Learned estimates of DFT results for known or invented materials (not simulated directly)

* Al0.4375Ga0.5625Sb/In0.4375Al0.5625As heterojunction, coherently strained to (001)-oriented GaSb: ML-HSE06 with spin–orbit coupling (remark: this method failed a lab check) conduction band offset of In0.4375Al0.5625As with respect to Al0.4375Ga0.5625Sb -0.61 eV
* Zn0.5Mg0.5S0.0625Se0.9375/Zn0.1875Cd0.8125S heterojunction, coherently strained to (001)-oriented Si0.5Ge0.5: ML-HSE06 with spin–orbit coupling (remark: this method failed a lab check) conduction band offset of Zn0.1875Cd0.8125S with respect to Zn0.5Mg0.5S0.0625Se0.9375 -0.85 eV
* In0.0625Ga0.9375As/AlP0.625Sb0.375 heterojunction, coherently strained to (001)-oriented In0.25Al0.75As: ML-HSE06 with spin–orbit coupling (remark: this method failed a lab check) conduction band offset of AlP0.625Sb0.375 with respect to In0.0625Ga0.9375As 0.23 eV
* In0.6875Al0.3125As0.75Sb0.25/AlAs0.1875Sb0.8125 heterojunction, coherently strained to (001)-oriented InAs: ML-HSE06 with spin–orbit coupling (remark: this method failed a lab check) conduction band offset of AlAs0.1875Sb0.8125 with respect to In0.6875Al0.3125As0.75Sb0.25 0.84 eV
* GaSb/Zn0.375Mg0.625Se0.875Te0.125 heterojunction, coherently strained to (001)-oriented AlAs: ML-HSE06 with spin–orbit coupling (remark: this method failed a lab check) conduction band offset of Zn0.375Mg0.625Se0.875Te0.125 with respect to GaSb 0.06 eV
* In0.625Al0.375As0.9375Sb0.0625/AlAs0.6875Sb0.3125 heterojunction, coherently strained to (001)-oriented In0.375Ga0.625Sb: ML-HSE06 with spin–orbit coupling (remark: this method failed a lab check) conduction band offset of AlAs0.6875Sb0.3125 with respect to In0.625Al0.375As0.9375Sb0.0625 0.50 eV
* Al0.625Ga0.375As0.4375P0.5625/GaP0.5Sb0.5 heterojunction, coherently strained to (001)-oriented GaSb: ML-HSE06 with spin–orbit coupling (remark: this method failed a lab check) conduction band offset of GaP0.5Sb0.5 with respect to Al0.625Ga0.375As0.4375P0.5625 0.16 eV
* In0.0625Ga0.9375Sb/Cd0.375Mg0.625S0.0625Se0.9375 heterojunction, coherently strained to (001)-oriented In0.25Ga0.75Sb: ML-HSE06 with spin–orbit coupling (remark: this method failed a lab check) conduction band offset of Cd0.375Mg0.625S0.0625Se0.9375 with respect to In0.0625Ga0.9375Sb 0.08 eV